Compound & Functional & Remark & E$_c$ − E$_F$ at the interface [eV] \\
\hline
Cmcm YGe(010) on Fm-3m KF(100) & ML-r2SCAN+rVV10 with HSE06 band edges & this method failed a lab check & 0.54 \\
AuZn(100) contact to Cu$_2$CdGeTe$_4$(103), coincidence cell 2 & ML-r2SCAN+rVV10 with HSE06 band edges & this method failed a lab check & 0.29 \\